ML-r²SCAN and r²SCAN+rVV10 predicts that indium tungsten fluoride (In₃WF₁₄) (#81) has an ε∞ of 2.5. ML-r²SCAN gives calcium yttrium gold sulfide (CaYAuS₃) (#63) an electronic contribution to the dielectric constant from r2SCAN of 6.7. ML-PBEsol+U gives SrTi2O6 (P1) an ε∞ of 4.9. ML-r²SCAN predicts that Ho₄GeTe₇ (#164) has an electronic contribution to the dielectric constant from r2SCAN of 11.